These calculated values have been blurred a little, so none is exact

ZnSe, Ni interstitial, q = 0, zinc-blende by approximate r2SCAN => energy barrier for diffusion (excluding formation) (in all three dimensions) 0.4 eV
AlAs in F-43m, Hf interstitial carrying total charge +1, zinc-blende, unpaired electrons: 3 by approximate r2SCAN (remark: If the spin changes on the way, to 1 unpaired electrons, the barrier in r2SCAN could be as low as 1.39 eV) => migration barrier (in all three dimensions) 1.79 eV
monoclinic HfO2, Ca on Hf's site next to W on Hf's site by approximate HSE06 => energy of the -2/-3 transition above the valence band top 5.78 eV
4H-SiC, Cl on C's site next to interstitial O by approximate HSE06 => complex binding energy for total charge +3 -0.09 eV
β-Si3N4, oxygen substituting for nitrogen paired with oxygen at a nitrogen site by approximate HSE06 (remark: the host may rearrange around O_N–O_N(-2)) => 0/-2 level below the conduction band minimum 1.01 eV
2H-WSe2 in P63/mmc, O substituting for Se paired with a V_W vacancy by approximate HSE06 => energy lowering upon pairing, O_Se(0) + v_W(-1) → O_Se–v_W(-1) 0.16 eV
wurtzite GaN, interstitial F directly beside one Fe atom in place of a host Ga atom by approximate HSE06 (remark: Fe_Ga–F_i can rearrange into a lower defect) => (0/-1) level measured from the valence band maximum 1.59 eV
β-Ga2O3, Cl_O-H_i pair by approximate HSE06 => ε(+2/0) − E_V 3.48 eV
alpha-Al2O3, F occupying one O site in the first coordination shell of a single N atom replacing O by approximate HSE06 => binding energy of the neutral pair 6.29 eV
B1 MgO, B_Mg-Sc_Mg pair by approximate HSE06 => complex binding energy, B_Mg(0) + Sc_Mg(+1) → B_Mg–Sc_Mg(+1) 0.54 eV
BAs, K_i with charge +1, zinc-blende by approximate HSE06 => migration barrier (in all three dimensions) 1.53 eV
hafnon (HfSiO4), Al_Si-F_O pair by approximate HSE06 => neutral-state association energy 6.89 eV
GeO2 in P3121, F atom at an interstitial site in charge state -1, α-quartz by approximate r2SCAN => migration enthalpy (along [0 0 1]) 0.1 eV
Hf0.5Zr0.5O2 in hafnia's polar orthorhombic form, with Hf and Zr in alternate (001) planes, La at a site normally held by Zr immediately neighbouring an empty O lattice site by approximate HSE06 => fixed-charge binding energy (q = -1) 0.52 eV
C-type Y2O3, H_i-O_i pair by approximate HSE06 => position of the +2/+1 level above the VBM 0.12 eV
LiTaO3, Ru interstitial carrying total charge +4, rhombohedral, unpaired electrons: 2 by approximate r2SCAN (remark: In r2SCAN the search met a form with two or more host atoms on other elements' sites, 1.9 eV under the path's top) => kinetic barrier to long-range diffusion (in all three dimensions) 3.29 eV